| Formula | Symmetry | System | Functional | Heat of solution from its element [eV] |
|---|---|---|---|---|
| V | Im3̄m | dilute Sr impurity | ML-DFT-r2SCAN | 4.6 |